About these data: all values are estimated by a machine-learned model of the named method and are neither calculated nor measured. Some random noise has been added.

For a system consisting of Pt(001) bonded to SiO2(101) (α-cristobalite structure) with Cl at 0.58 monolayer coverage in between (remark: not checked against measurements), the ML-r2SCAN relaxed work of separation is 0.0 J/m2.
For an extra C atom between lattice sites placed at the ZrNi3 (relaxed from COD 1523228)-on-Si(001) interface (remark: an idealized interface), ML-r2SCAN gives the interface segregation energy (lowest-energy interface site minus semiconductor bulk site) as -2.5 eV.
Density functional theory with ML-r2SCAN puts the segregation energy (minimum dopant energy over interface sites minus its energy within the semiconductor) for an extra N atom between lattice sites sitting between the amorphous Y0.9Hf0.1O1.55 film and the SiGe3(001) surface (remark: an idealized interface; a learned potential made the glass) at about -1.2 eV.
ML-r2SCAN+rVV10 work of separation (relaxed, with the impurity staying on whichever surface gives the lower energy) for an interface holding 3.3 O atoms per square nanometre between Na(110) and CrB-type TaB(111) (remark: this method has passed no lab check, and failed one on pairs that react): about 1.4 J/m2.
The value we adopt for the ML-HSE06 neutral-pair binding energy (positive when the pair is more stable than its separate neutral parts) of substitutional Nb on the Ge site and one Se atom in place of a host Ge atom on neighbouring sites in Ge (Fd-3m) is 1.31 eV.
Evaluating the interstitial binding energy (relative to the existing neutral cluster and a distant neutral interstitial, positive if bound) for the defect in Ge (Fd-3m) made by adding one Pt atom in an interstitial position to a cluster of two B substituted next to a vacancy with ML-HSE06 gives 4.32 eV.
Within ML-r2SCAN, the best-site segregation energy (interface minus semiconductor interior) for the W_i defect at the buried interface of Ti2N-covered SiGe(001) (remark: an idealized interface) comes to about -3.34 eV.
Density functional theory with ML-r2SCAN puts the energy of segregation (dopant at the optimal interface site minus dopant in the semiconductor) for an extra O atom between lattice sites located at the Ge(111)/Cr boundary (remark: an idealized interface) at -1.3 eV.
The ML-HSE06 number for the binding energy (drop in energy from two distant neutral defects to one neutral pair) of SiGe, ordered as zinc blende (the real alloy is random) with substitutional As on the Ge site sitting right next to Pd occupying one Ge site is about 1.1 eV.
Method: ML-HSE06; property: binding energy (neutral pair relative to its separate neutral parts, positive if bound); structure: the B_Si substitutional defect and an extra Pd atom between lattice sites in adjacent positions in the 4H-SiC lattice; value: 4.4 eV.
What does ML-r2SCAN give for the segregation energy of the amorphous Ga0.7La0.3O1.5/Si(001) interface with the Al_Si substitutional defect (remark: an idealized interface; a learned potential made the glass)? -0.9 eV.
For reference, the ML-HSE06 defect-pair binding energy for the nearest-neighbour pair of Hf at an interstitial site and Zr at a site normally held by Si in Si (remark: all defects neutral) is 1.0 eV.
